Estimated by a model fitted to DFT

Crystal  Space group  Case  Method  Remark  Result
germanium  -  +3 state of mobile interstitial Nb  ML-predicted r2SCAN  -  migration energy 1.4 eV
bixbyite Sc2O3  -  nearest-neighbor pair of Ta replacing a Sc atom and C on the O site  ML-estimated HSE06  -  binding energy of the complex formed via C_O(0) + Ta_Sc(+2) → C_O–Ta_Sc(+2) 0.9 eV
Cu2O  -  Ga atom at an interstitial site in charge state +3, cuprite  ML-estimated HSE06  -  long-range migration barrier 0.58 eV
low quartz (SiO2)  -  nearest-neighbour configuration of substitutional I on the O site and an interstitial Fe atom  estimated HSE06  -  charge-conserving binding energy for I_O(+1) + Fe_i(+2) → I_O–Fe_i(+3) -1.37 eV
zinc-blende ZnSe  -  Hf_Zn bound to a nearest-neighbour Zn vacancy in the -2 charge state  ML-estimated HSE06  -  activation energy for migration 1.73 eV
zinc-blende CdTe  -  La at a site normally held by Cd directly beside the Be-on-Cd substitution  ML-predicted HSE06  -  complex binding energy with E_F at mid-gap 0.17 eV
wurtzite AlN  -  Cd at a site normally held by Al paired with the V_N defect at nearest-neighbour distance  ML-estimated HSE06  -  binding energy (positive if they attract) (between neutral defects) 5.23 eV
monoclinic HfO2  -  complex of Sr on the Hf sublattice and As on the Hf sublattice at nearest-neighbour separation  ML-HSE06  -  binding energy (positive if they attract) (As_Hf(-3) + Sr_Hf(-2) → As_Hf–Sr_Hf(-5)) -0.87 eV
SiGe, ordered as zinc blende (the real alloy is random)  -  substitutional P on the Si site directly beside the C_i defect  ML-predicted HSE06  shallow levels aren't counted  location of ε(0/-1) above the valence band edge 0.63 eV
4H-SiC  -  O_i defect in the first coordination shell of the Mn-on-Si substitution  estimated HSE06  -  binding energy (positive if they attract) (Fermi level at the valence band's top) 0.73 eV
wurtzite GaN  -  Te on the N site beside a B_Ga substitution  ML-predicted HSE06  -  pair binding energy at total charge +3 1.41 eV
α-Al2O3  -  nearest-neighbor pair of titanium at an aluminum site and tin in place of one aluminum atom  ML-estimated HSE06  shallow levels aren't counted  transition level above valence band (0/-1) 5.76 eV
diamond  -  Br_C + V_C complex in charge state -1  ML-estimated HSE06  -  kinetic barrier to long-range diffusion 8.98 eV
W  Im-3m  Br migration by the vacancy mechanism, bcc, on W's site, paired with a vacancy of W  ML-predicted r2SCAN  -  long-range migration barrier 1.97 eV
zircon-type ZrSiO4  -  F interstitial with Be at a site normally held by Si as its nearest neighbour  ML-HSE06  shallow levels aren't counted  ε(-1/-2) above the valence band maximum 2.64 eV
zinc-blende InP  -  In on the P sublattice in the first coordination shell of the Cl_i defect  ML-predicted HSE06  shallow levels aren't counted  +1/0 level relative to the VBM 0.68 eV